Neural-network predictions for possibly hypothetical materials (not calculations)

We ran an ML model of a dielectric-dependent hybrid+SOC on LaScO3/PbSnO3 on a (001) BiScO3 substrate (remark: this method failed a lab check) and found that its barrier height for electrons going from LaScO3 to PbSnO3 is -2.6 eV.

We ran ML-r2SCAN on Sc2S (space group P63/mmc) and found that its α_V/3 at 300 K is 11 ×10⁻⁶ K⁻¹.